Surrogate-model predictions

Crystal	Method	Remark	Work of separation [J/m²]
hexagonal Pd$_2$Ge(11-21) on a SnSe(111) (Cmcm) substrate	surrogate r2SCAN+rVV10	this method failed a lab check: work of separation	1.1
hexagonal ZrB$_2$(10-11) on a cubic YMg(110) substrate	surrogate r2SCAN+rVV10	-	2.6
trigonal Ag$_2$F(10-10) on a tetragonal InGaSb$_2$(100) [zincblende (110)] substrate	surrogate r2SCAN+rVV10	this method failed a lab check: work of separation	1
hexagonal YSi$_2$(10-10) on a hexagonal Cr$_2$AlC(0001) substrate	surrogate r2SCAN+rVV10	-	3.9
cementite-type Cr$_3$C(011) on a cubic LaRu$_2$(110) substrate	surrogate r2SCAN+rVV10	-	5
Al(001) on a TaN-terminated ε-TaN-type TaN(11−21) substrate	surrogate r2SCAN+rVV10	this method has passed no lab check, and failed one on pairs that react	2.5
γ-Ni(110) on a tetragonal Nb$_5$Se$_4$(100) substrate	surrogate r2SCAN+rVV10	-	1.8
Pc Ag2ZnSiO4(010) on Pnma ScAlO3(001)	surrogate r2SCAN+rVV10	-	1.9
Fm-3m Co2FeAl(111) on Pm-3m SrMg(100)	surrogate r2SCAN+rVV10	-	2.9
cubic LaSb(100) on an α-V$_3$S(100) substrate	surrogate r2SCAN+rVV10	-	2.2
α-Co$_2$Si(100) on a tetragonal Ta$_2$Ni(110) substrate	surrogate r2SCAN+rVV10	-	6
face-centered cubic Au(110) on a hexagonal Pt$_2$Si$_3$(0001) substrate	surrogate r2SCAN+rVV10	-	2.3
P-3m1 PtSe2(0001) on I4/mcm CuAl2(110)	surrogate r2SCAN+rVV10	-	0.8
trigonal Sb$_2$Te(0001) on a face-centered cubic Pt(111) substrate	surrogate r2SCAN+rVV10	-	2.1
cubic NiAl(110) on a hexagonal Ta$_2$GaC(0001) substrate	surrogate r2SCAN+rVV10	-	4.5
hexagonal WN(10-10) on a monoclinic Pb$_2$O$_3$(10-2) substrate	surrogate r2SCAN+rVV10	this method failed a lab check: work of separation	1
tetragonal Ba$_2$Nb$_5$O$_9$(001) on a tetragonal BaZrN$_2$(001) substrate	surrogate r2SCAN+rVV10	this method failed a lab check: work of separation	2.8
cubic Nb$_3$Sn(100) on a cubic In$_2$O$_3$(100) substrate	surrogate r2SCAN+rVV10	this method failed a lab check: work of separation	3.6
B2 PrHg(100) on a D03 LaMg$_3$(110) substrate	surrogate r2SCAN+rVV10	-	1.8
Fd-3m MgRh2O4(100) on Pnma SrZrO3(010)	surrogate r2SCAN+rVV10	-	2.4
Pm-3m BaSnO3(100) on P-3m1 SrZn2P2(10-11)	surrogate r2SCAN+rVV10	-	1.4
Fd-3m LaRh2(100) on Pm-3m AuZn(111)	surrogate r2SCAN+rVV10	-	3
F-43m InAs(111)A on R-3m Ca2AsI(0001)	surrogate r2SCAN+rVV10	-	0.5
cubic RuAl(110) on a spinel MgSc$_2$S$_4$(110) substrate	surrogate r2SCAN+rVV10	this method failed a lab check: work of separation	1.5